AsGeSe (Pnna), nitrogen substitutional on selenium
functional: ML-HSE06
remark: further charges may be stable
(0/+1) level's depth below the conduction band minimum: 1.79 eV

AsMnSe (Pnna), chlorine substitutional on selenium
functional: ML-HSE06
remark: further charges may be stable
(0/+1) level's depth below the conduction band minimum: 0.50 eV

Al2As6Ca5 (Pbam), sulfur substitutional on arsenic
functional: ML-r2SCAN with HSE06 band edges
remark: further charges may be stable
(0/+1) level's depth below the conduction band minimum: 0.18 eV

GaIn3Sb4 (P-43m), antimony on the indium site
functional: ML-r2SCAN+rVV10 with HSE06 band edges
remark: further charges may be stable
(0/+1) level's depth below the conduction band minimum: 0.00 eV

CaO6Sc2Ti (R3), erbium substitutional on calcium
functional: ML-DD-RSH-CAM
remark: further charges may be stable; 4f levels left out
(0/+1) level's depth below the conduction band minimum: 1.36 eV

LuNbO4 (P2/c), Ti on Nb's site
functional: ML-DD-RSH-CAM
remark: further charges may be stable
(0/+1) level's depth below the conduction band minimum: 4.61 eV

Ba5Pt2O9 (P321), Bi on O's site
functional: ML-HSE06
remark: further charges may be stable
(0/+1) level's depth below the conduction band minimum: 2.50 eV

V2P4S13 (P-1), F on S's site
functional: ML-HSE06
remark: further charges may be stable
(0/+1) level's depth below the conduction band minimum: 1.47 eV